Predictions of a model fitted to DFT for known or invented materials (not calculations)

junction between In₀.₅Al₀.₄₃₇₅Ga₀.₀₆₂₅As and In₀.₄₃₇₅Ga₀.₅₆₂₅As, pseudomorphic on InP(001) by ML-HSE06 + SOC (remark: this method failed a lab check) → valence band offset ΔE_v (positive if lower in In₀.₄₃₇₅Ga₀.₅₆₂₅As) -0.26 eV
junction between Si₀.₈₇₅Ge₀.₁₂₅ and Ge, pseudomorphic on Si(110) by ML-HSE06 + SOC (remark: this method failed a lab check) → valence band offset ΔE_v (positive if lower in Ge) -0.96 eV
junction between Hg₀.₁₂₅Zn₀.₈₇₅Se₀.₉₃₇₅Te₀.₀₆₂₅ and Cd₀.₁₂₅Mg₀.₈₇₅S, pseudomorphic on AlAs(110) by ML-HSE06 + SOC (remark: this method failed a lab check) → valence band offset ΔE_v (positive if lower in Cd₀.₁₂₅Mg₀.₈₇₅S) 1.68 eV
junction between Zn₀.₃₇₅Cd₀.₆₂₅Se and In₀.₄₃₇₅Ga₀.₅₆₂₅As, pseudomorphic on InP(001) by ML-HSE06 + SOC (remark: this method failed a lab check) → valence band offset ΔE_v (positive if lower in In₀.₄₃₇₅Ga₀.₅₆₂₅As) -0.82 eV
junction between Al₀.₈₇₅Ga₀.₁₂₅Sb and GaAs₀.₁₂₅Sb₀.₈₇₅, pseudomorphic on AlAs₀.₂₅Sb₀.₇₅(001) by ML-HSE06 + SOC (remark: this method failed a lab check) → valence band offset ΔE_v (positive if lower in GaAs₀.₁₂₅Sb₀.₈₇₅) -0.30 eV
In0.5Ga0.5Sb/In0.875Al0.125Sb on In0.25Al0.75Sb(001) by ML-HSE06 + SOC (remark: this method failed a lab check) → valence band offset ΔE_v (positive if lower in In₀.₈₇₅Al₀.₁₂₅Sb) -0.07 eV
junction between In₀.₇₅Ga₀.₂₅P and Al₀.₃₇₅Ga₀.₆₂₅As₀.₉₃₇₅Sb₀.₀₆₂₅, pseudomorphic on GaAs(001) by ML-HSE06 + SOC (remark: this method failed a lab check) → valence band offset ΔE_v (positive if lower in Al₀.₃₇₅Ga₀.₆₂₅As₀.₉₃₇₅Sb₀.₀₆₂₅) -0.31 eV
junction between In₀.₂₅Ga₀.₇₅As and In₀.₄₃₇₅Al₀.₅Ga₀.₀₆₂₅As₀.₆₈₇₅P₀.₃₁₂₅, pseudomorphic on GaAs(001) by ML-HSE06 + SOC (remark: this method failed a lab check) → valence band offset ΔE_v (positive if lower in In₀.₄₃₇₅Al₀.₅Ga₀.₀₆₂₅As₀.₆₈₇₅P₀.₃₁₂₅) 0.39 eV
junction between Si₀.₈₁₂₅Ge₀.₁₈₇₅ and Si₀.₉₀₆₂₅Sn₀.₀₉₃₇₅, pseudomorphic on Si₀.₇₅Ge₀.₂₅(001) by ML-HSE06 + SOC (remark: this method failed a lab check) → valence band offset ΔE_v (positive if lower in Si₀.₉₀₆₂₅Sn₀.₀₉₃₇₅) -0.16 eV
junction between Zn₀.₂₅Cd₀.₇₅S₀.₈₇₅Se₀.₁₂₅ and InP, pseudomorphic on Hg₀.₃₁₂₅Cd₀.₆₈₇₅S(001) by ML-HSE06 + SOC (remark: this method failed a lab check) → valence band offset ΔE_v (positive if lower in InP) -0.77 eV
junction between In₀.₀₆₂₅Al₀.₁₂₅Ga₀.₈₁₂₅As₀.₇₅P₀.₂₅ and In₀.₈₇₅Ga₀.₁₂₅P, pseudomorphic on InP(001) by ML-HSE06 + SOC (remark: this method failed a lab check) → valence band offset ΔE_v (positive if lower in In₀.₈₇₅Ga₀.₁₂₅P) 0.45 eV
junction between ZnS₀.₅₆₂₅Te₀.₄₃₇₅ and Al₀.₅₆₂₅Ga₀.₄₃₇₅As₀.₈₁₂₅Sb₀.₁₈₇₅, pseudomorphic on InAs(001) by ML-HSE06 + SOC (remark: this method failed a lab check) → valence band offset ΔE_v (positive if lower in Al₀.₅₆₂₅Ga₀.₄₃₇₅As₀.₈₁₂₅Sb₀.₁₈₇₅) -0.45 eV
junction between In₀.₉₃₇₅Ga₀.₀₆₂₅As₀.₇₅P₀.₂₅ and In₀.₃₁₂₅Al₀.₂₅Ga₀.₄₃₇₅Sb, pseudomorphic on In₀.₇₅Ga₀.₂₅As(110) by ML-HSE06 + SOC (remark: this method failed a lab check) → valence band offset ΔE_v (positive if lower in In₀.₃₁₂₅Al₀.₂₅Ga₀.₄₃₇₅Sb) -0.87 eV
junction between Zn₀.₄₃₇₅Cd₀.₅₆₂₅Se₀.₆₂₅Te₀.₃₇₅ and Zn₀.₃₇₅Mg₀.₆₂₅Se, pseudomorphic on GaSb(110) by ML-HSE06 + SOC (remark: this method failed a lab check) → valence band offset ΔE_v (positive if lower in Zn₀.₃₇₅Mg₀.₆₂₅Se) 0.80 eV
junction between In₀.₄₃₇₅Ga₀.₅₆₂₅As₀.₂₅P₀.₇₅ and In₀.₃₁₂₅Ga₀.₆₈₇₅As₀.₄₃₇₅P₀.₅₆₂₅, pseudomorphic on GaAs(001) by ML-HSE06 + SOC (remark: this method failed a lab check) → valence band offset ΔE_v (positive if lower in In₀.₃₁₂₅Ga₀.₆₈₇₅As₀.₄₃₇₅P₀.₅₆₂₅) -0.09 eV
junction between GaAs₀.₂₅Sb₀.₇₅ and ZnTe, pseudomorphic on InAs₀.₆₈₇₅Sb₀.₃₁₂₅(001) by ML-HSE06 + SOC (remark: this method failed a lab check) → valence band offset ΔE_v (positive if lower in ZnTe) 0.67 eV
junction between Al₀.₉₃₇₅Ga₀.₀₆₂₅As₀.₆₈₇₅P₀.₃₁₂₅ and In₀.₆₂₅Al₀.₃₇₅As, pseudomorphic on AlP₀.₈₁₂₅Sb₀.₁₈₇₅(110) by ML-HSE06 + SOC (remark: this method failed a lab check) → valence band offset ΔE_v (positive if lower in In₀.₆₂₅Al₀.₃₇₅As) -0.77 eV
junction between Cd₀.₁₂₅Zn₀.₈₇₅O and In₀.₃₁₂₅Al₀.₄₃₇₅Ga₀.₂₅N, pseudomorphic on ZnO(0001) by ML-HSE06 + SOC (remark: this method failed a lab check) → valence band offset ΔE_v (positive if lower in In₀.₃₁₂₅Al₀.₄₃₇₅Ga₀.₂₅N) 0.09 eV
junction between In₀.₃₇₅Ga₀.₆₂₅As and In₀.₃₇₅Ga₀.₆₂₅As₀.₅P₀.₅, pseudomorphic on In₀.₃₇₅Ga₀.₆₂₅As(001) by ML-HSE06 + SOC (remark: this method failed a lab check) → valence band offset ΔE_v (positive if lower in In₀.₃₇₅Ga₀.₆₂₅As₀.₅P₀.₅) 0.14 eV
junction between In₀.₇₅Ga₀.₂₅As₀.₈₁₂₅Sb₀.₁₈₇₅ and AlAs₀.₈₁₂₅Sb₀.₁₈₇₅, pseudomorphic on In₀.₁₂₅Ga₀.₈₇₅As(001) by ML-HSE06 + SOC (remark: this method failed a lab check) → valence band offset ΔE_v (positive if lower in AlAs₀.₈₁₂₅Sb₀.₁₈₇₅) 0.72 eV
junction between AlP₀.₂₅Sb₀.₇₅ and Hg₀.₂₅Cd₀.₇₅S₀.₈₇₅Te₀.₁₂₅, pseudomorphic on GaSb(110) by ML-HSE06 + SOC (remark: this method failed a lab check) → valence band offset ΔE_v (positive if lower in Hg₀.₂₅Cd₀.₇₅S₀.₈₇₅Te₀.₁₂₅) 0.96 eV
junction between Si₀.₀₆₂₅Ge₀.₉₃₇₅ and In₀.₃₇₅Al₀.₆₂₅P, pseudomorphic on Si₀.₂₅Ge₀.₇₅(001) by ML-HSE06 + SOC (remark: this method failed a lab check) → valence band offset ΔE_v (positive if lower in In₀.₃₇₅Al₀.₆₂₅P) 1.36 eV
junction between InAs and Hg₀.₁₈₇₅Cd₀.₈₁₂₅S, pseudomorphic on InP(001) by ML-HSE06 + SOC (remark: this method failed a lab check) → valence band offset ΔE_v (positive if lower in Hg₀.₁₈₇₅Cd₀.₈₁₂₅S) 1.28 eV
junction between AlSb and In₀.₂₅Al₀.₇₅As, pseudomorphic on InAs(001) by ML-HSE06 + SOC (remark: this method failed a lab check) → valence band offset ΔE_v (positive if lower in In₀.₂₅Al₀.₇₅As) 0.40 eV
Mg0.25Zn0.75O/Mg0.125Cd0.125Zn0.75O on In0.25Ga0.75N(0001) by ML-HSE06 + SOC (remark: this method failed a lab check) → valence band offset ΔE_v (positive if lower in Mg₀.₁₂₅Cd₀.₁₂₅Zn₀.₇₅O) -0.13 eV
junction between Ge₀.₉₀₆₂₅Sn₀.₀₉₃₇₅ and Ge₀.₈₇₅Sn₀.₁₂₅, pseudomorphic on GaAs(001) by ML-HSE06 + SOC (remark: this method failed a lab check) → valence band offset ΔE_v (positive if lower in Ge₀.₈₇₅Sn₀.₁₂₅) -0.06 eV
Zn0.375Cd0.625S/In0.625Ga0.375P on GaAs(110) by ML-HSE06 + SOC (remark: this method failed a lab check) → valence band offset ΔE_v (positive if lower in In₀.₆₂₅Ga₀.₃₇₅P) -1.05 eV
junction between In₀.₃₇₅Ga₀.₆₂₅As₀.₈₁₂₅P₀.₁₈₇₅ and GaAs, pseudomorphic on Al₀.₃₁₂₅Ga₀.₆₈₇₅As(001) by ML-HSE06 + SOC (remark: this method failed a lab check) → valence band offset ΔE_v (positive if lower in GaAs) 0.06 eV
junction between In₀.₁₈₇₅Al₀.₆₂₅Ga₀.₁₈₇₅As and In₀.₅Ga₀.₅As, pseudomorphic on GaP(001) by ML-HSE06 + SOC (remark: this method failed a lab check) → valence band offset ΔE_v (positive if lower in In₀.₅Ga₀.₅As) -0.45 eV
In0.1875Al0.125Ga0.6875As/Si on GaAs(110) by ML-HSE06 + SOC (remark: this method failed a lab check) → valence band offset ΔE_v (positive if lower in Si) 0.12 eV
junction between Ge and Si₀.₇₁₈₇₅Ge₀.₂₈₁₂₅, pseudomorphic on Al₀.₁₈₇₅Ga₀.₈₁₂₅As(110) by ML-HSE06 + SOC (remark: this method failed a lab check) → valence band offset ΔE_v (positive if lower in Si₀.₇₁₈₇₅Ge₀.₂₈₁₂₅) 0.45 eV
junction between In₀.₇₅Al₀.₀₆₂₅Ga₀.₁₈₇₅As and In₀.₈₁₂₅Al₀.₁₈₇₅As, pseudomorphic on In₀.₈₇₅Al₀.₁₂₅As(001) by ML-HSE06 + SOC (remark: this method failed a lab check) → valence band offset ΔE_v (positive if lower in In₀.₈₁₂₅Al₀.₁₈₇₅As) 0.09 eV